Machine-learning estimates, not calculations

estimated hybrid DFT (HSE06) gives the Be–N complex (Be_i–N_i) in monoclinic HfO2 an association energy for neutral pair from neutral constituents (energy released on pairing) of 2.8 eV.